Estimated by a model fitted to DFT

1. monoclinic ZrO2 in P21/c, monoclinic, complex of a substitutional P impurity at the O site and a Cl interstitial defect: estimated DFT-HSE06 association energy (energy cost of separating the pair) for P_O^{+4} + Cl_i^{+1} ⇌ (P_O–Cl_i)^{+5} 1.1 eV
2. diamond (C), complex of a substitutional Bi atom and an O interstitial defect: estimated DFT-HSE06 association energy (energy cost of separating the pair) for neutral pair from neutral constituents 1.25 eV
3. 4H-SiC, complex of a substitutional Ba impurity at the C site and a substitutional vanadium impurity at the Si site: surrogate DFT-HSE06 association energy (energy cost of separating the pair) for p-type limit, EF = Ev 0.88 eV
4. monoclinic HfO2 in P21/c, monoclinic, complex of a substitutional Ta impurity at the Hf site and a substitutional Ti impurity at the Hf site: estimated DFT-HSE06 association energy (energy cost of separating the pair) for Ta_Hf^{+1} + Ti_Hf^{+1} ⇌ (Ta_Hf–Ti_Hf)^{+2} -0.12 eV
5. theta-Al2O3, complex of a substitutional As impurity at the Al site and a missing O atom: surrogate DFT-HSE06 association energy (energy cost of separating the pair) for As_Al^{+1} + v_O^{0} ⇌ (As_Al–v_O)^{+1} 2.05 eV
6. c-In2O3, complex of a substitutional Nb impurity at the In site and a substitutional W impurity at the In site: ML-DFT-HSE06 association energy (energy cost of separating the pair) for Nb_In^{+2} + W_In^{+3} + 2 e⁻ ⇌ (Nb_In–W_In)^{+3} -0.79 eV
7. monoclinic InGaZnO4 in P2/m, monoclinic, complex of a substitutional B impurity at the Zn site and a substitutional Ge impurity at the In site, an ordered alloy: ML-DFT-HSE06 association energy (energy cost of separating the pair) for B_Zn^{+1} + Ge_In^{+1} ⇌ (B_Zn–Ge_In)^{+2} -0.21 eV
8. A-La2O3, complex of a substitutional Zr impurity at the La site and a Li interstitial defect: surrogate DFT-HSE06 association energy (energy cost of separating the pair) for Zr_La^{-1} + Li_i^{+1} ⇌ (Zr_La–Li_i)^{0} 0.48 eV
9. zircon-type HfSiO4, complex of a substitutional La impurity at the Hf site and a substitutional Ta impurity at the Hf site: surrogate DFT-HSE06 association energy (energy cost of separating the pair) for La_Hf^{-1} + Ta_Hf^{+1} ⇌ (La_Hf–Ta_Hf)^{0} 0.37 eV
10. β-Ga2O3 in C2/m, monoclinic, complex of a substitutional Cd impurity at the Ga site and a substitutional Mg impurity at the Ga site: estimated DFT-HSE06 association energy (energy cost of separating the pair) for EF = Ev + Eg/2 -0.43 eV
11. zinc blende BAs, complex of a substitutional F impurity at the As site and a H interstitial defect: estimated DFT-HSE06 association energy (energy cost of separating the pair) for neutral pair from neutral constituents 2.58 eV
12. tetragonal GeO2, complex of a substitutional La impurity at the Ge site and a substitutional Zn impurity at the Ge site: ML-estimated DFT-HSE06 association energy (energy cost of separating the pair) for La_Ge^{-1} + Zn_Ge^{-2} ⇌ (La_Ge–Zn_Ge)^{-3} -0.65 eV
13. zinc blende GaAs in F-43m, cubic, complex of a Ga-on-As antisite and a Ni interstitial defect: ML-DFT-HSE06 association energy (energy cost of separating the pair) for Ga_As^{-2} + Ni_i^{0} ⇌ (Ga_As–Ni_i)^{-2} 0.47 eV
14. diamond cubic Si, complex of a substitutional B atom and a substitutional S atom: ML-DFT-HSE06 association energy (energy cost of separating the pair) for p-type limit, EF = Ev 0.8 eV
15. Si2N2O in Cmc21, Na on Si's site next to interstitial F: ML-predicted DFT-HSE06 association energy (energy cost of separating the pair) for p-type limit, EF = Ev 1.38 eV
16. wurtzite AlN in P63mc, hexagonal, complex of a missing N atom and a vanadium interstitial defect: estimated DFT-HSE06 association energy (energy cost of separating the pair) for v_N^{0} + vanadium_i^{0} ⇌ (v_N–vanadium_i)^{0} 2.87 eV
17. alpha-GaN, complex of a substitutional Be impurity at the Ga site and a Mn interstitial defect: ML-predicted DFT-HSE06 association energy (energy cost of separating the pair) for n-type limit, EF = Ec 0.7 eV
18. wurtzite ZnO, complex of a substitutional Ag impurity at the Zn site and a substitutional P impurity at the Zn site: ML-DFT-HSE06 association energy (energy cost of separating the pair) for Ag_Zn^{-1} + P_Zn^{+3} ⇌ (Ag_Zn–P_Zn)^{+2} 1.64 eV
19. cubic Y2O3 in Ia-3, In on Y's site next to P on O's site: surrogate DFT-HSE06 association energy (energy cost of separating the pair) for In_Y^{-2} + P_O^{-1} ⇌ (In_Y–P_O)^{-3} 0.25 eV
20. h-BN in P63/mmc, In on B's site next to Y on B's site: ML-predicted DFT-HSE06 association energy (energy cost of separating the pair) for In_B^{+1} + Y_B^{+1} ⇌ (In_B–Y_B)^{+2} 0.68 eV
21. 2H-MoS2, complex of a substitutional Be impurity at the Mo site and a substitutional Ta impurity at the Mo site: ML-DFT-HSE06 association energy (energy cost of separating the pair) for neutral pair from neutral constituents 0.46 eV
22. α-quartz SiO2, complex of a substitutional C impurity at the O site and a substitutional Re impurity at the Si site: ML-DFT-HSE06 association energy (energy cost of separating the pair) for n-type limit, EF = Ec 0.16 eV
23. zinc blende SiGe, complex of a substitutional Mg impurity at the Ge site and a substitutional Sn impurity at the Si site, an ordered alloy: estimated DFT-HSE06 association energy (energy cost of separating the pair) for n-type limit, EF = Ec 0.12 eV
24. cubic InP in F-43m, cubic, complex of a substitutional Ga impurity at the P site and a substitutional La impurity at the In site: surrogate DFT-HSE06 association energy (energy cost of separating the pair) for neutral pair from neutral constituents 0.19 eV
25. tetragonal SrTiO3, complex of a substitutional Ge impurity at the Sr site and a substitutional In impurity at the Ti site: estimated DFT-HSE06 association energy (energy cost of separating the pair) for Ge_Sr^{+2} + In_Ti^{-1} ⇌ (Ge_Sr–In_Ti)^{+1} 0.17 eV
26. monoclinic HfZrO4 in Pc, monoclinic, complex of a missing Zr atom and a native O interstitial, an ordered alloy: surrogate DFT-HSE06 association energy (energy cost of separating the pair) for v_Zr^{0} + O_i^{+2} ⇌ (v_Zr–O_i)^{+2} 2.4 eV
27. diamond-cubic Ge in Fd-3m, cubic, complex of a Cl interstitial defect and a Cl interstitial defect: ML-DFT-HSE06 association energy (energy cost of separating the pair) for p-type limit, EF = Ev 0.51 eV
28. 2H-WSe2, complex of a Cr interstitial defect and a Li interstitial defect: ML-predicted DFT-HSE06 association energy (energy cost of separating the pair) for n-type limit, EF = Ec 0.54 eV